Approximate values from a learned model for real and hypothetical materials

TaTiPtN5 (Cmcm, #63) was studied in ML-DFT (r2SCAN), where its G-modulus equals 100 GPa.

Within ML-DFT (r2SCAN), the ZnPd2Pt2(107) surface (I4/mmm, #139) is found to have a vacuum work function of 5.15 eV.

Within ML-DFT (r2SCAN), K3GdF6 (P21/c, #14) is found to have a predicted bandgap of 6.69 eV.

Within ML-r2SCAN on a learned potential's paths, O migration by the vacancy mechanism in LaGaO3 (R-3c) (charge: -2, path: the easiest) is found to have an E_mig of 0.33 eV.

The (100) surface of Y4Ni4In (C2/m) was studied in ML-DFT (r2SCAN), where its vacuum work function equals 2.81 eV.

ReFeCr2 (P21, #4) was studied in ML-DFT (r2SCAN), where its G-modulus equals 101 GPa.

Within ML-r2SCAN+rVV10, Os(0001) on a TiAl-ended Ti3AlC(111) (antiperovskite type) substrate (remark: this method failed a lab check) is found to have a work of separation (WoS) of 5.94 J m⁻².

CeCu2NpO2S2 (P4mm) was studied in ML-DFT (r2SCAN), where its bulk elastic modulus equals 96 GPa.

Within ML-DFT (r2SCAN), the Ba5Sr16Cu4Sb2(10-1) surface (C2, #5) is found to have a surface energy per unit area of 0.37 J m⁻².

amorphous Pb13.1Nb10.8Al8.6Si4.9O62.7 was studied in ML-r2SCAN+rVV10 (remark: a learned potential made the glass), where its mass density equals 5.41 g cm⁻³.

the Y2Fe3Mg(01-18) surface (R-3m, #166) was studied in ML-DFT-PBEsol, where its vacuum work function equals 3.40 eV.

Na3Li3CoCl8 (P1, #1) was studied in ML-hybrid DFT (HSE06), where its predicted bandgap equals 4.46 eV.

Within ML-r2SCAN+rVV10, I4/mmm MoSi2(110) on Fm-3m Co(111) (remark: this method failed a lab check) is found to have a work of interfacial separation of 4.38 J m⁻².

Mn9Si2B8 (Immm, #71) was studied in ML-DFT (r2SCAN), where its G-modulus equals 162 GPa.

the ordered Cd0.2Zn0.8Te(102) surface (I-4, #82) was studied in ML-r2SCAN+rVV10, where its IP equals 5.45 eV.

Within ML-DFT (r2SCAN), crystalline Hf3Pd on amorphous ZrO2 with 7 O/nm² between them (remark: a learned potential made the glass) is found to have a work of adhesion Wad for rigid separation of 3.98 J m⁻².

Within ML-DFT (r2SCAN), Sc2Ir5GaCr2 (P4/mbm) is found to have a predicted bandgap of 0.00 eV.

Within ML-DFT (r2SCAN), amorphous La94Na6 oxide (remark: a learned potential made the glass) is found to have an ε(0) of 25.7.

amorphous Al17.9Si13.4Sc6O62.7 was studied in ML-DFT (r2SCAN) (remark: a learned potential made the glass), where its predicted Eg (with band tails) equals 4.30 eV.

Within ML-r2SCAN+rVV10 with HSE06 band edges, the cubic GaN(110)/hexagonal CdSe(11-20) interface is found to have a valence band offset Ev(GaN) − Ev(CdSe) of -0.65 eV.

cubic CuBr(110) covered by TaN(10-10) (P-62m) was studied in ML-r2SCAN+rVV10 with HSE06 band edges (remark: this method failed a lab check), where its Schottky barrier height for electrons equals 0.83 eV.

Within ML-r2SCAN+rVV10 with HSE06 band edges, P-4m2 AlInP2(100) [zincblende (110)] on F-43m ZnSe(100) is found to have a valence band offset Ev(AlInP2) − Ev(ZnSe) of 0.25 eV.

Within ML-r2SCAN+rVV10, SiB2O5 (P21) is found to have a me* of 0.65 m_0.

crystalline Hf3WN4 on amorphous HfSiO4 was studied in ML-DFT (r2SCAN) (remark: a learned potential made the glass; this method failed a lab check), where its effective metal work function equals 4.88 eV.

the DyLuAg3Cl9(010) surface (Imm2, #44) was studied in ML-r2SCAN+rVV10 (remark: 4f levels left out), where its IP equals 6.91 eV.

An oxygen-on-chlorine substitution (O_Cl) in C3H4BN2Cl3 (P-1, #2) was studied in ML-r2SCAN+rVV10 with HSE06 band edges (remark: further charges may be stable), where its (0/−1) acceptor level above the valence band equals 1.41 eV.

LaCo2V5 (Immm, #71) was studied in ML-DFT (r2SCAN), where its ħω_p equals 2.91 eV.

BaSrHf2Se2S4 (Pmn21) was studied in ML-HSEsol (remark: without LO-TO splitting), where its highest optical phonon frequency at Γ equals 406 cm^-1.

Within ML-r2SCAN+D3, amorphous GaGeAsSe (atomic ratio Ga:Ge:As:Se = 11:49:25:15) (remark: a learned potential made the glass) is found to have a formation energy E_f of -0.11 eV per atom.

the Cr9Cu6Se20(0001) surface (R-3m, #166) was studied in ML-r2SCAN+rVV10, where its vacuum work function equals 5.42 eV.

ScAgGa4 (Immm, #71) was studied in ML-DFT (r2SCAN), where its E_form equals -0.28 eV per atom.

Within ML-hybrid DFT (HSE06), MgCdZn3Te5 (R3m, #160) is found to have a predicted bandgap of 2.08 eV.